Estimates from a network trained on simulations for real and hypothetical materials (not simulated directly):

ML-BEEF-vdW, on RPBE's structures gives the (100) surface of Ag2MgAlTe4 (space group I-4) a ΔE_ads of O* (DFT, BEEF-vdW) of 0.11 eV.

ML-RPBE gives the (013) facet of orthorhombic Nd3AsSe2 (space group Immm) a RPBE adsorption energy of N of 0.61 eV.

ML-r²SCAN gives the (01-12) facet of trigonal Mg2Ga2Te2Se3 (space group P-3m1) a CO adsorption energy (r2SCAN) of -0.49 eV.

ML-r²SCAN predicts that the (101) facet of tetragonal HoScTe (space group P4/nmm) has a carbon adsorption energy calculated with the r²SCAN functional of 0.99 eV.

ML-r²SCAN predicts that the (11-20) facet of hexagonal ThFe4Co (space group P-6m2) has an oxygen adsorption energy calculated with the r²SCAN functional of -2.68 eV.

an ML model of the study of adsorption in HSE06+D4 (starting from r2SCAN's structures) gives the (001) facet of tetragonal Cr2RhAl2 (space group I4/mmm) an E_ads(H) from HSE06+D4 of -0.67 eV.

ML-RPBE gives the (100) facet of tetragonal Ga4SbTe3 (space group I4/mmm) a RPBE adsorption energy of N of 1.38 eV.

an ML model of the study of adsorption in HSE06 (starting from r2SCAN's structures) predicts that the (100) facet of fcc chromium dihydride has an adsorption energy E_ads of O at the HSE06 level of 0.04 eV.

ML-RPBE predicts that the (113) facet of tetragonal V2FeRu3 (space group P4/mmm) has a RPBE adsorption energy of S of -2.68 eV.

ML-RPBE gives the (010) surface of TiInB (space group Cmcm) an E_ads of CH3 (RPBE) of 1.05 eV.

ML-RPBE gives the (10-11) facet of rhombohedral Hf2Zr7InC8Sb (space group R3m) a RPBE adsorption energy of O of -1.43 eV.

an ML model of the study of adsorption in HSE06 (starting from r2SCAN's structures) gives the (101) facet of tetragonal Ca3Y6Zr9Te2C19 (space group P4/nmm) an adsorption energy E_ads of O at the HSE06 level of -2.09 eV.